Machine-learning estimates, not calculations

ML-predicted HSE gives C on N's site next to Nb on Si's site in Si2N2O (Cmc21) a binding energy for EF at the CBM (energy cost of separating the pair) of -0.92 eV.

surrogate HSE gives the arsenic-scandium pair (AsO–ScHf) in baddeleyite-type hafnia (remark: shallow levels aren't counted) a trap level Et − Ev (1+/2+) of 2.46 eV.

ML-predicted HSE gives Ti on Al's site next to interstitial Na in θ-Al2O3 (C2/m) a binding energy for Ti_Al^0 + Na_i^1+ -> (Ti_Al–Na_i)^1+ (energy cost of separating the pair) of 0.14 eV.

surrogate r²SCAN gives diffusion of interstitial gallium in diamond-cubic carbon (q = -1) a migration barrier of 4.45 eV.

ML-predicted HSE predicts that the sulfur-hydrogen pair (S_O–H_i) in α-quartz germania has a binding energy for S_O^2+ + H_i^1+ -> (S_O–H_i)^3+ (energy cost of separating the pair) of -1.04 eV.

ML-predicted HSE predicts that the arsenic-zinc pair (AsGa–ZnGa) in gallium(III) nitride (GaN) has a binding energy for As_Ga^2+ + Zn_Ga^1- -> (As_Ga–Zn_Ga)^1+ (energy cost of separating the pair) of 1.05 eV.

estimated HSE gives I on Si's site next to interstitial Ni in diamond cubic Si (Fd-3m) (remark: shallow levels aren't counted) a trap depth Ec − Et (1+/2+) of 0.59 eV.

surrogate HSE predicts that diffusion of interstitial sulfur in indium(III) phosphide (InP) (q = -2) has a migration barrier of 1.16 eV.

surrogate HSE gives the calcium-fluorine pair (CaHf–FO) in monoclinic ordered Hf0.5Zr0.5O2 (Pc) (ordered alloy structure) a binding energy for neutral pair from neutral constituents (energy cost of separating the pair) of 4.53 eV.

ML-predicted HSE gives Mg on B's site next to a vacancy of B in h-BN (P63/mmc) a binding energy for neutral pair from neutral constituents (energy cost of separating the pair) of 3.91 eV.

ML-estimated HSE predicts that the sodium-manganese pair (Na_Y–Mn_i) in bixbyite yttria (remark: shallow levels aren't counted) has a trap level Et − Ev (0/1+) of 2.42 eV.

surrogate HSE predicts that the silver-rhenium pair (AgZn–ReZn) in zinc(II) oxide (ZnO) (remark: shallow levels aren't counted) has a trap depth Ec − Et (0/1+) of 0.16 eV.

ML-predicted HSE predicts that the carbon-potassium pair (C_As–K_i) in cubic boron arsenide has a binding energy for neutral pair from neutral constituents (energy cost of separating the pair) of 2.53 eV.

ML-HSE gives the lithium-magnesium pair (LiTi–MgSr) in antiferrodistortive STO a binding energy for Li_Ti^3- + Mg_Sr^0 -> (Li_Ti–Mg_Sr)^3- (energy cost of separating the pair) of 0.03 eV.

ML-HSE gives diffusion of interstitial gallium in rhombohedral LAO (q = +3) a migration barrier of 0.82 eV.

estimated HSE gives the yttrium-yttrium pair (YCe–YCe) in ceria (cerium dioxide) (Fm-3m) (remark: shallow levels aren't counted) a trap level Et − Ev (2-/0) of 1.03 eV.

surrogate HSE gives the beryllium-nitrogen pair (Be_Ga–N_i) in monoclinic gallium(III) oxide a binding energy for Be_Ga^1- + N_i^1+ -> (Be_Ga–N_i)^0 (energy cost of separating the pair) of 1.22 eV.

ML-estimated HSE gives Be on Mo's site next to Mn on Mo's site in 2H-MoS2 (P63/mmc) a binding energy for Be_Mo^1- + Mn_Mo^0 -> (Be_Mo–Mn_Mo)^1- (energy cost of separating the pair) of 0.87 eV.

estimated r²SCAN predicts that diffusion of interstitial vanadium in gallium(III) arsenide (GaAs) (q = 0) has a migration barrier of 1.23 eV.

surrogate r²SCAN gives Cd migration by the interstitial mechanism in In2O3 (Ia-3) (bixbyite, charge +2) a migration barrier of 0.78 eV.

surrogate HSE gives the chromium-nitrogen pair (Cr_i–N_i) in low quartz (silicon dioxide) (remark: shallow levels aren't counted) a trap depth Ec − Et (2+/3+) of 7.73 eV.

ML-estimated HSE predicts that Mn on Ca's site next to Te on F's site in CaF2 (Fm-3m) (remark: shallow levels aren't counted) has a trap level Et − Ev (0/1+) of 3.76 eV.

estimated HSE gives Ti on Mg's site next to interstitial Be in MgO (Fm-3m) a binding energy for EF at midgap (energy cost of separating the pair) of -0.8 eV.

ML-r²SCAN predicts that diffusion of interstitial iron in ordered zinc-blende Si0.5Ge0.5 (q = +3) has a migration barrier of 0.88 eV.